Machine-learning estimates, not calculations

B incorporated on the Si sublattice paired with the vanadium interstitial in quartz (SiO2) (#154) was studied in ML-predicted HSE06 hybrid DFT (remark: shallow levels aren't counted), where its charge-state transition level (−1/−2) referenced to the VBM equals 7.7 eV.
Within ML-HSE06 hybrid DFT, Sn incorporated on the Y sublattice paired with Y on the O site (SnY–YO) in cubic Y2O3 (#206) (remark: shallow levels aren't counted) is found to have a charge-state transition level (+4/+2) referenced to the VBM of 2.72 eV.
Within surrogate HSE06 hybrid DFT, B incorporated on the C sublattice paired with Zn incorporated on the C sublattice (BC–ZnC) in 4H-SiC (#186) is found to have a complex binding energy for EF = Ev + Eg/2 (positive means attraction) of 0.32 eV.
Mg incorporated on the B sublattice paired with Sr incorporated on the B sublattice (MgB–SrB) in c-BN was studied in ML-predicted HSE06 hybrid DFT (remark: shallow levels aren't counted), where its charge-state transition level (+2/+1) referenced to the VBM equals 0.14 eV.
Within ML-predicted HSE06 hybrid DFT, the Cu interstitial paired with the N interstitial (Cu_i–N_i) in monoclinic HfO2 (#14) is found to have a complex binding energy for Fermi level at the host's own trapped hole's level (positive means attraction) of -1.42 eV.
C incorporated on the O sublattice paired with Fe incorporated on the Ga sublattice (CO–FeGa) in β-Ga2O3 was studied in estimated HSE06 hybrid DFT (remark: shallow levels aren't counted), where its charge-state transition level (−1/−2) referenced to the VBM equals 4.17 eV.
Within estimated HSE06 hybrid DFT, F incorporated on the O sublattice paired with the K interstitial (F_O–K_i) in hafnium zirconium oxide HfZrO4 (#7) (ordered alloy) (remark: shallow levels aren't counted) is found to have a charge-state transition level (+2/0) referenced to the VBM of 4.95 eV.
Within ML-r2SCAN meta-GGA, migration of the Si interstitial in cuprite Cu2O (net charge +4) is found to have a migration barrier of 1.04 eV.
Cl incorporated on the O sublattice paired with Ta incorporated on the Be sublattice (ClO–TaBe) in wurtzite BeO (#186) was studied in ML-HSE06 hybrid DFT (remark: shallow levels aren't counted), where its charge-state transition level (+1/0) under the CBM equals 3.14 eV.
Within surrogate HSE06 hybrid DFT, C incorporated on the O sublattice paired with an O self-interstitial (C_O–O_i) in anatase TiO2 (#141) is found to have a complex binding energy for Fermi level at the host's own trapped hole's level (positive means attraction) of -0.69 eV.
Within ML-estimated r2SCAN meta-GGA, N migration by the interstitial mechanism in Al2O3 (R-3c) (corundum, charge -1) is found to have a migration barrier of 1.76 eV.
V_Sc-mediated Hf_Sc diffusion in bixbyite Sc2O3 (doubly negative) was studied in ML-estimated r2SCAN meta-GGA, where its migration barrier equals 3.29 eV.
Sb on Sn's site next to interstitial F in rutile SnO2 (P42/mnm) was studied in estimated HSE06 hybrid DFT (remark: shallow levels aren't counted), where its charge-state transition level (+1/0) referenced to the VBM equals 0.52 eV.
Within ML-predicted HSE06 hybrid DFT, C on Ge's site next to F on O's site in alpha-quartz GeO2 (P3121) (remark: shallow levels aren't counted) is found to have a charge-state transition level (+1/0) referenced to the VBM of 4.48 eV.
Within ML-predicted HSE06 hybrid DFT, P incorporated on the O sublattice paired with Si incorporated on the Zn sublattice (PO–SiZn) in indium gallium zinc oxide InGaZnO4 (#10) (ordered alloy) (remark: shallow levels aren't counted) is found to have a charge-state transition level (+3/+1) referenced to the VBM of 1.21 eV.
C incorporated on the In sublattice paired with the Co interstitial (C_In–Co_i) in zinc-blende InP was studied in ML-HSE06 hybrid DFT, where its complex binding energy for (C_In-Co_i)^{+3} formed from C_In^{+1} + Co_i^{+2} (positive means attraction) equals -0.06 eV.